Estimates for ideal, clean interfaces

{"compound": "hexagonal Zn(101̄0) grown on orthorhombic KAuO₂(001)", "method": "ML-estimated r2SCAN+rVV10", "remark": "this method failed a lab check: work of separation", "interfacial work of separation [J/m2]": 0.34}
{"compound": "hexagonal Zr(101̄1) grown on rhombohedral SbI₃(101̄1)", "method": "ML-estimated r2SCAN+rVV10", "remark": "this method failed a lab check: work of separation", "interfacial work of separation [J/m2]": 2.74}
{"compound": "rhombohedral B₁₃C₂(011̄5) grown on hexagonal SrPd₅(112̄1)", "method": "ML-estimated r2SCAN+rVV10", "interfacial work of separation [J/m2]": 3.38}
{"compound": "CaF2-type NiSi₂(110) grown on face-centered cubic Pt(110)", "method": "ML-estimated r2SCAN+rVV10", "interfacial work of separation [J/m2]": 4.51}
{"compound": "P63/mmc C(0001) on P6/mmm FeSn(20-21)", "method": "ML-estimated r2SCAN+rVV10", "interfacial work of separation [J/m2]": 0.1}
{"compound": "cubic Ti₂C(111) grown on orthorhombic OsP₂(001)", "method": "ML-estimated r2SCAN+rVV10", "remark": "this method failed a lab check: work of separation", "interfacial work of separation [J/m2]": 5.38}
{"compound": "P4/mmm BaNb7O9(001) on I-42d CuGaTe2(110)", "method": "ML-estimated r2SCAN+rVV10", "remark": "this method failed a lab check: work of separation", "interfacial work of separation [J/m2]": 0.7}
{"compound": "rhombohedral Y₂C(0001) grown on tetragonal CoSn₂(101)", "method": "ML-estimated r2SCAN+rVV10", "interfacial work of separation [J/m2]": 2.48}
{"compound": "Y-terminated YB₂(112̄1) with a Pt(111) overlayer", "method": "ML-estimated r2SCAN+rVV10", "remark": "this method has passed no lab check, and failed one on pairs that react", "interfacial work of separation [J/m2]": 4.35}
{"compound": "tetragonal Pd₄Se(110) grown on cubic PdCu₃(111)", "method": "ML-estimated r2SCAN+rVV10", "interfacial work of separation [J/m2]": 3.16}
{"compound": "YSi(010) with an Al(001) overlayer", "method": "ML-estimated r2SCAN+rVV10", "remark": "this method has passed no lab check, and failed one on pairs that react", "interfacial work of separation [J/m2]": 1.81}
{"compound": "orthorhombic Ag₃Sn(001) grown on rhombohedral BaSiF₆(112̄0)", "method": "ML-estimated r2SCAN+rVV10", "remark": "this method failed a lab check: work of separation", "interfacial work of separation [J/m2]": 0.3}
{"compound": "cubic TiRu(110) grown on monoclinic InNbO₄(110)", "method": "ML-estimated r2SCAN+rVV10", "remark": "this method failed a lab check: work of separation", "interfacial work of separation [J/m2]": 2.68}
{"compound": "hexagonal AuSn(101̄0) grown on tetragonal MnIr(110)", "method": "ML-estimated r2SCAN+rVV10", "interfacial work of separation [J/m2]": 2.67}
{"compound": "ThO₂(110) with a Bi(0001) overlayer", "method": "ML-estimated r2SCAN+rVV10", "remark": "this method failed a lab check: a work of adhesion's change between two substrates", "interfacial work of separation [J/m2]": 0.52}
{"compound": "hexagonal Mg(101̄1) grown on γ-Li₃PO₄(100)", "method": "ML-estimated r2SCAN+rVV10", "remark": "this method failed a lab check: work of separation", "interfacial work of separation [J/m2]": 0.43}
{"compound": "monoclinic Ta₆S(101̄) grown on trigonal Ta₂C(0001)", "method": "ML-estimated r2SCAN+rVV10", "interfacial work of separation [J/m2]": 4.42}
{"compound": "Cmcm HfSi2(001) on P-3m1 TiSe2(0001)", "method": "ML-estimated r2SCAN+rVV10", "interfacial work of separation [J/m2]": 0.82}
{"compound": "tetragonal Y₂BiO₂(101) grown on rhombohedral KDyS₂(0001)", "method": "ML-estimated r2SCAN+rVV10", "remark": "this method failed a lab check: work of separation", "interfacial work of separation [J/m2]": 0.91}
{"compound": "orthorhombic RuGa₂(010) grown on defect chalcopyrite ZnAl₂Te₄(100)", "method": "ML-estimated r2SCAN+rVV10", "interfacial work of separation [J/m2]": 0.92}
{"compound": "orthorhombic AuSn₄(110) grown on rhombohedral TlErS₂(0001)", "method": "ML-estimated r2SCAN+rVV10", "remark": "this method failed a lab check: work of separation", "interfacial work of separation [J/m2]": 0.42}
{"compound": "orthorhombic Rb₂Se₃(010) grown on orthorhombic SrHfO₃(010)", "method": "ML-estimated r2SCAN+rVV10", "interfacial work of separation [J/m2]": 0.78}
{"compound": "tetragonal Hf₂Si(001) grown on tetragonal SnO₂(110)", "method": "ML-estimated r2SCAN+rVV10", "remark": "this method failed a lab check: work of separation", "interfacial work of separation [J/m2]": 3.56}
{"compound": "cubic V₃Sb(110) grown on cubic Th₃P₄(110)", "method": "ML-estimated r2SCAN+rVV10", "remark": "this method failed a lab check: work of separation", "interfacial work of separation [J/m2]": 3.85}